Surrogate-model predictions

## Cmcm TiSi2(010) on P-4m2 Si3Ge(112) [diamond structure (110)]
estimated r2SCAN+rVV10 results
remark: this method failed a lab check: work of separation
work of separation: 2.6 J/m²

## rhombohedral Sb₂Te₃(0001)/tetragonal Zr₃GeO₈(001) interface
estimated r2SCAN+rVV10 results
work of separation: 0.33 J/m²

## monoclinic Lu₂WO₆(101)/tetragonal HfO₂(001) interface
estimated r2SCAN+rVV10 results
work of separation: 1.9 J/m²

## cubic TiN(100)/β-ThCl₄(001) interface
estimated r2SCAN+rVV10 results
remark: this method failed a lab check: work of separation
work of separation: 0.66 J/m²